Predictions of a model fitted to DFT for materials that may not exist (not simulated directly)

When the (110) surface of Cu24Al7As [Pm-3m, #221] is calculated with ML-r²SCAN, the work function is 4.60 eV.

We ran ML-GGA-PBEsol on YTiNi [P4/nmm] and found that its predicted band gap is 0.00 eV.